Y2Rh3Ge (P6_3/mmc) by ML-r2SCAN meta-GGA => ωp 3.48 eV
Ni12Ge3Te2 (I-4m2) by ML-r2SCAN+rVV10 => ωp 3.18 eV
TcFe5 (P4/mmm) by ML-r2SCAN, from the Fermi surface => average plasma frequency 4.54 eV
V7Ga4Co6Tc3 (Imm2) by ML-r2SCAN meta-GGA => ωp 1.85 eV
IrPt7Si4 (P-43m) by ML-r2SCAN meta-GGA => ωp 4.64 eV
Ba3PtGa2 (C2/c) by ML-r2SCAN meta-GGA => ωp 1.90 eV
Re2P (P6_3/mmc) by ML-r2SCAN meta-GGA => ωp 5.19 eV
LaPdCuAl5 (Imm2) by ML-r2SCAN meta-GGA => ωp 4.65 eV
Ba28TbHf36P7N2 (Cmmm) by ML-r2SCAN meta-GGA => ωp 1.52 eV
Hf2B (C2/m) by ML-r2SCAN meta-GGA => ωp 3.51 eV
CaPtInAu2 (I-4m2) by ML-r2SCAN meta-GGA => ωp 5.47 eV
NbVW (Cmme) by ML-r2SCAN meta-GGA => ωp 6.47 eV